Estimates, from a fitted model

For each compound: ML-estimated formation enthalpy [eV per atom]; ML-estimated H_V [GPa]
MgGe is -0.21 3.53
BaFeP2 (R-3m, rhombohedral) is -0.85 4.65
CoRu2 is 0.07 3.78
NaSr is -0.02 0.277
BrC (P21/c) is 0.09 1.19
Al4SiO4 is -2.48 10.7
K2Mn2Au3Br15 is -0.84 0.74
Sm2Te2PBr5 is -1.42 1.37
P3W2 is -0.45 10.9
GdBSe3 is -1.17 2.58
Sr5Al3K3Sb3H13 is -0.56 2.95
Cr2Nb2O11 is -2.15 4.60
Cs2RbLuCl6 is -2.49 0.56
Pr2Ge2O7 is -2.89 7.2
TcBi4 (Cm, monoclinic) is 0.07 1.16
AuTl3 is -0.02 0.60
Ru3Ge (Fm-3m, cubic) is -0.08 6.3
Sr2Ca2Mg2Si3 is -0.50 3.57
Pd2Sn3 is -0.51 3.34
HfSb is -0.73 3.94
Zr8Gd is -0.07 2.02
Hf5Mn3 is -0.15 6.7
Hf2Hg3Se4Cl27 is -0.91 0.90
Cd12Be17O29 is -2.31 7.7